These calculated values have been blurred a little, so none is exact

Formula; Space group; Case; Theory; Remark; Transition level below conduction band (-2/-3) [eV]
wurtzite GaN; P63mc; B on Ga's site next to a vacancy of Ga; approximate HSE; B_Ga–v_Ga can rearrange into a lower defect; 0.84